This document contains no calculations or measurements, only machine-learned estimates of what each named method would give. Some random noise has been added.

The ML-estimated HSE06 number for the complex binding energy (neutral defects, positive if bound) of a complex of P-site N and P-site Si in GaP (gallium phosphide) is about 0.3 eV.
The association energy (neutral pair from neutral constituents, > 0 is attractive) for interstitial Mo complexed with a Se atom occupying an O lattice site in rutile TiO2 (P42/mnm, tetragonal), according to ML-estimated HSE06, is 0.5 eV.
Next is a gold–zinc defect pair (Au$_{i}$–Zn$_{i}$) in carbon (C) (Fd$\bar{3}$m), where ML-estimated HSE06 puts the binding energy (positive if they attract) (between neutral defects) at 3.7 eV.
The binding energy (positive if they attract) (between neutral defects) for the (Pt<sub>i</sub> + Vac<sub>O</sub>) complex in MgO, according to ML-estimated HSE06, is 7.02 eV.
With the ML-estimated HSE06 functional, the association energy (> 0 is attractive) for neutral defects for the vacancy–Ti complex (V$_{\mathrm{N}}$–Ti$_{\mathrm{i}}$) in BN (F$\bar{4}$3m) works out to 7.0 eV.
For Wᵢ-Cd_Cu in cuprite copper(I) oxide, ML-estimated HSE06 gives the binding energy E_b (neutral defects, positive means attraction) as 1.5 eV.
Entry for a single Nb atom replacing Mo and the Sb_Mo substitutional defect on neighbouring sites in 1L-MoSe₂: ML-estimated HSE06 pairing energy (isolated neutral defects minus neutral pair, positive if bound) = about 0.4 eV.
The pairwise binding energy that ML-estimated HSE06 assigns to an extra Cl atom on the monolayer in the first coordination shell of substitutional Ti on the Mo site in 1L-MoS₂ (remark: all defects neutral) is 1.3 eV.
Density functional theory with ML-estimated HSE06 puts the binding energy (positive if bound) for neutral pair from neutral constituents for a Re–Ti defect pair (Re$_{\mathrm{Ga}}$–Ti$_{\mathrm{i}}$) in zincblende gallium antimonide (F$\bar{4}$3m) at 2.06 eV.
With exchange and correlation described by ML-estimated HSE06, the binding energy E_b (energy cost of separating the pair) for neutral pair from neutral constituents for the (Sb_{O} + V_{Sc}) complex in cubic Sc2O3 (Ia-3) is about 7.7 eV.
Within ML-estimated HSE06, the binding energy for neutral pair from neutral constituents (positive = bound) for Ge on Sn's site next to vanadium on Sn's site in alpha-SnO (P4/nmm) comes to 0.3 eV.
System: a pair made of arsenic replacing fluorine and bismuth replacing fluorine in fluorite calcium fluoride; functional: ML-estimated HSE06; E_b for neutral pair from neutral constituents (energy cost of separating the pair): 3.4 eV.
Entry for C at the S position neighboring a missing W atom in tungstenite (tungsten disulphide) (P6_3/mmc, No. 194): ML-estimated HSE06 binding energy (positive if they attract) (between neutral defects) = 0.39 eV.
The binding energy Eb (energy released on pairing) for neutral pair from neutral constituents for C on Cd's site next to Mn on Cd's site in zinc-blende CdTe (F-43m), according to ML-estimated HSE06, is 0.3 eV.
Checked the ML-estimated HSE06 E<sub>b</sub> for neutral pair from neutral constituents (energy cost of separating the pair) for Cu substituting for Y complexed with an interstitial H atom in cubic Y<sub>2</sub>O<sub>3</sub> (#206) and got 4.7 eV.
In the ML-estimated HSE06 description of the Hf-Mo pair (Hf_Al–Moᵢ) in B3 AlAs, the association energy (neutral defects, energy released on pairing) is about 0.81 eV.
The ML-estimated HSE06 number for the E_bind (neutral defects, energy cost of separating the pair) of Si_O–P_O in baddeleyite (zirconia) is 0.6 eV.
For a Bi–Hf defect pair (Bi$_{\mathrm{Zn}}$–Hf$_{\mathrm{i}}$) in ZnO (zinc monoxide), the ML-estimated HSE06 complex binding energy (neutral defects, positive means attraction) is 1.0 eV.
